# Estimates from a network trained on simulations for real and hypothetical materials (not calculations)

ML-r2SCAN with HSE06 band edges run on orthorhombic Na2TiO3 (#36), vacancy on the titanium sublattice (V_Ti) (remark: further charges may be stable) finished: (0/+1) charge transition level above the VBM = 1.65 eV